Rough figures, taken from calculations and perturbed at random.

For the Mo Σ17(334) GB with S and C on the large- and small-volume substitutional sites, respectively, the ΔE<sub>seg</sub> per defect at the approximate r2SCAN meta-GGA level of theory is -1.64 eV.
Within approximate r²SCAN (Ansatz, relaxing), the ΔE<sub>seg</sub> per defect for a Σ27(552) grain boundary in Mo with S for its roomy atom and S for its tight atom comes to about -1.7 eV.
The approximate r²SCAN (Ansatz, on a learned potential's structure, mesh ang: 24) data give the ΔE<sub>seg</sub> per defect for a Σ3(112) grain boundary in W with Si for its tight atom as about -0.68 eV.
Within the approximate LDA (Quantum ESPRESSO, on a learned potential's structure) approximation, the ΔE<sub>seg</sub> per defect for the Ru (10-13) GB with S at both interstitial site 1 and the large-volume substitutional site takes the value about -1.75 eV.
Using approximate r²SCAN (Ansatz, mesh ang: 32), we find that the ΔE<sub>seg</sub> per defect for a Σ3(111) Co bicrystal with N inserted at grain-boundary interstitial site 1 (2× supercell) is about -0.32 eV.
The approximate r2SCAN meta-GGA data give the ΔE<sub>seg</sub> per defect for a Σ9(114) grain boundary in Mo, second form, with its roomy atom taken out and its tight atom taken out as -3.00 eV.
For a (10-13) grain boundary in ruthenium doped interstitially with phosphorus at position 1, the ΔE<sub>seg</sub> per defect at the approximate r2SCAN meta-GGA level of theory is -0.87 eV.
